# Surrogate-model predictions for possibly hypothetical materials (not first-principles results)

| crystal | functional | remark | interface separation energy [J/m2] |
|---|---|---|---|
| NiAl(110) bonded to MoO2(010) (tugarinovite type) | ML-r2SCAN+rVV10 | this method failed a lab check | 1.53 |
| Cu3Au(111) bonded to MgF2(101) (rutile type) | ML-r2SCAN+rVV10 | this method failed a lab check | 0.49 |
| Ti(0001) bonded to OsB2(110) (ruthenium diboride type) | ML-r2SCAN+rVV10 | this method failed a lab check | 5.58 |
| Ag(001) on NaF(001) (rock salt structure) | ML-r2SCAN+rVV10 | this method failed a lab check | 0.36 |
| Sc(0001) on CaZrO3(001) (orthorhombic perovskite structure) | ML-r2SCAN+rVV10 | this method failed a lab check | 2.19 |
| V(110) bonded to Ta2C(0001) (anti-CdI2 type) | ML-r2SCAN+rVV10 | this method failed a lab check | 5.54 |
| Rh(111) bonded to TiSi(210) (FeB type) | ML-r2SCAN+rVV10 | this method failed a lab check | 4.76 |
| Na(110) bonded to SrMoO4(001) (scheelite type) | ML-r2SCAN+rVV10 | this method failed a lab check | 0.53 |
| Pt3Sn(111) on NiGe(111) (MnP structure) | ML-r2SCAN+rVV10 | this method failed a lab check | 2.70 |
| Bi(0001) bonded to TiAl-terminated Ti3AlC(001) (antiperovskite type) | ML-r2SCAN+rVV10 | this method failed a lab check | 1.25 |
| Sr(111) bonded to WO3(−101) (monoclinic tungsten trioxide type) | ML-r2SCAN+rVV10 | this method failed a lab check | 2.84 |
| TiN(001) bonded to WSi2(101) (molybdenum disilicide type) | ML-r2SCAN+rVV10 | this method failed a lab check | 1.81 |